Output of a DFT surrogate for materials that may not exist (not calculations)

[ML-r2SCAN+U shifted to the HSE06 gap] NaFePdF6 in P42nm, tetragonal: ideal PCE at 0.5 μm absorber thickness (direct transitions only) = 0.8 %
[ML-r2SCAN shifted to the HSE06 gap] Li6H4O in Cmcm, orthorhombic: ideal PCE at 0.5 μm absorber thickness (direct transitions only) = 0.0 %